Estimates for ideal, clean interfaces

trigonal La₂O₃(0001)/CaGeN₂(110) interface / estimated r2SCAN+rVV10 / work of separation: 1.41 J/m²
Cu₃Ge(001)/Sn(110) interface / estimated r2SCAN+rVV10 / work of separation: 1.68 J/m²
P63/mmc Tb(10-11) on I4/mmm Ca4P2O(001) / estimated r2SCAN+rVV10 (remark: this method failed a lab check: work of separation) / work of separation: 1.25 J/m²
Rh(111)/TaB(111) interface / estimated r2SCAN+rVV10 / work of separation: 5.39 J/m²